Neural-network predictions for known or invented materials (not first-principles results)

With ML-r2SCAN, we obtain for ScRh$_3$B$_4$ (P6$_3$/m) a real part of the dielectric function at 633 nm of 11.9.